C2/m Ta2Te3(20-1) on I4/mcm SrS2(112) | ML-r2SCAN+rVV10 with HSE06 band edges (remark: this method failed a lab check) | ΦBn 2.15 eV
Pm (0001) contact to Na2S (111) | ML-r2SCAN+rVV10 with HSE06 band edges (remark: this method failed a lab check; 4f levels left out) | ΦBn 0.13 eV
TiAl (001) contact to Zr2N2S (0001) | ML-r2SCAN+rVV10 with HSE06 band edges (remark: this method failed a lab check) | ΦBn -0.31 eV
Ag (111) contact to AgAlSe2 (101) | ML-r2SCAN+rVV10 with HSE06 band edges (remark: this method failed a lab check) | ΦBn 0.92 eV